Properties predicted by machine learning for possibly hypothetical materials (not simulated directly)

ML-r2SCAN with HSE06 band edges run on GaBO3 in R-3c, No. 167, O vacancy (remark: further charges may be stable) finished: E(-/0) - E_VBM = 5.53 eV
ML-DFT-HSE06 run on ZnSnAs2 in I-42d, No. 122, As vacancy (remark: further charges may be stable) finished: E(-/0) - E_VBM = 0.54 eV
ML-DFT-HSE06 run on SrHfS3 in Pnma, No. 62, Nb dopant on a Hf site (remark: further charges may be stable) finished: E(-/0) - E_VBM = 1.80 eV
ML-DD-RSH-CAM run on Cu2CdSiTe4 in I-42m, No. 121, N dopant on a Te site (remark: further charges may be stable) finished: E(-/0) - E_VBM = 0.05 eV
ML-r2SCAN with HSE06 band edges run on triclinic CaGe2O5, F dopant on an O site (remark: further charges may be stable) finished: E(-/0) - E_VBM = 4.13 eV
ML-r2SCAN with HSE06 band edges run on BaAl4O7 in Pnma, No. 62, K dopant on a Ba site (remark: further charges may be stable) finished: E(-/0) - E_VBM = 1.59 eV
ML-r2SCAN with HSE06 band edges run on Hf3N4 in I-43d, No. 220, Sc dopant on a Hf site (remark: further charges may be stable) finished: E(-/0) - E_VBM = 0.00 eV
ML-r2SCAN+rVV10 with HSE06 band edges run on chalcopyrite-type ZnSnSb2, La dopant on a Zn site (remark: further charges may be stable) finished: E(-/0) - E_VBM = 0.60 eV